Machine-learning estimates, not calculations

ML-predicted HSE gives Cl replacing Si adjacent to a Cu interstitial defect (Cl$_\text{Si}$–Cu$_\text{i}$) in 4H-carborundum a binding energy (positive if they attract) (Cl_Si(+3) + Cu_i(+1) → Cl_Si–Cu_i(+4)) of -1.1 eV.
estimated HSE gives Fe on Al's site next to Ta on Al's site in α-Al2O3 (R-3c) a binding energy (positive if they attract) (Fermi level at mid-gap) of 1.37 eV.